Surrogate-model predictions for known or invented materials (not calculations)

## ZrRu contact on GaN(10-10)
ML-r2SCAN results
interface energy: 0.80 J/m²